Estimates, from a fitted model

Each compound, then its ML-estimated bulk modulus [gigapascals]
Cs3Sr4H11 20.0
Be3In2Si6O18 161
Zn2S9F3 18.4
KSrMg2F7 65
Li2O4Os 69
P3Pd5Zr 162
Fe2PSeS4 46.9
K4NaCo2F9 46.0
trigonal HfS0.1Te1.9 (space group P-3m1) 31.3
WSe3 (space group Pm-3m) 41.2
Ca2Ag2B4C2O13 80
Ti4Bi2Cd 89
Te0.81S0.19 19.4
Mn2.43Cu0.4606Sn0.0094Ca0.12Al1.98Ge3O12 169
Mn3CoSi0.63Ge0.37 137
SrNaSe4P 25.9
As4PH4O6F 22.0
orthorhombic Mg0.962Al0.098Si0.846Se0.094O2.989 (space group Pnma) 148
ZnCuRh 159
Ba0.205Eu0.793V0.9S3.1 (space group Pm-3m) 69
NH4P4O6Br 18.3
SrSn2S5 41.0
In2MgTe4 26.2
Ba3MoNb0.8P0.2O8.5 64
Y5Te0.5Ti4.5O17.05 192
Nb6AlPC4 220
Ca2VO4 145
Fe8RuS8 87
monoclinic Dy2Br (space group C2/m) 44.7
Sr3As2O8 82
hexagonal Pr0.5La0.5 (space group P63/mmc) 29.1
monoclinic Nb2S3 (space group P21/m) 105